A fitted model's guesses for materials that may not exist (not calculations)

Within ML-HSE06 with spin–orbit coupling, the In0.75Ga0.25As0.5625P0.4375/In0.1875Al0.8125As0.125Sb0.875 heterojunction, strained to InP (001) (remark: this method failed a lab check) is found to have a barrier height for electrons going from In0.75Ga0.25As0.5625P0.4375 to In0.1875Al0.8125As0.125Sb0.875 of 0.78 eV. Within ML-HSE06 with spin–orbit coupling, the In0.1875Ga0.8125As0.6875Sb0.3125/In0.125Al0.875As0.625Sb0.375 heterojunction, strained to In0.25Al0.75As (001) (remark: this method failed a lab check) is found to have a barrier height for electrons going from In0.1875Ga0.8125As0.6875Sb0.3125 to In0.125Al0.875As0.625Sb0.375 of 0.44 eV. Within ML-HSE06 with spin–orbit coupling, the MgS/Zn0.0625Mg0.9375S0.6875Te0.3125 heterojunction, strained to InP (110) (remark: this method failed a lab check) is found to have a barrier height for electrons going from MgS to Zn0.0625Mg0.9375S0.6875Te0.3125 of 0.03 eV. Within ML-HSE06 with spin–orbit coupling, the AlGaAs (Al content 50%)/GaAsP (P content 6.25%) heterojunction, strained to GaP (001) (remark: this method failed a lab check) is found to have a barrier height for electrons going from Al0.5Ga0.5As to GaAs0.9375P0.0625 of 0.17 eV. Within ML-HSE06 with spin–orbit coupling, the InGaAs (In content 12.5%)/Al0.8125Ga0.1875As0.5625P0.4375 heterojunction, strained to GaAs (001) (remark: this method failed a lab check) is found to have a barrier height for electrons going from In0.125Ga0.875As to Al0.8125Ga0.1875As0.5625P0.4375 of 0.14 eV. Within ML-HSE06 with spin–orbit coupling, In0.3125Ga0.6875As/In0.3125Al0.6875As on In0.5Al0.5As(001) (remark: this method failed a lab check) is found to have a barrier height for electrons going from In0.3125Ga0.6875As to In0.3125Al0.6875As of 0.77 eV. GaSb/In0.4375Al0.5625As0.3125Sb0.6875 on InAs(110) was studied in ML-HSE06 with spin–orbit coupling (remark: this method failed a lab check), where its barrier height for electrons going from GaSb to In0.4375Al0.5625As0.3125Sb0.6875 equals 0.13 eV. Within ML-HSE06 with spin–orbit coupling, the InGaAs (In content 50%)/ZnTe heterojunction, strained to ZnTe (001) (remark: this method failed a lab check) is found to have a barrier height for electrons going from In0.5Ga0.5As to ZnTe of 1.45 eV.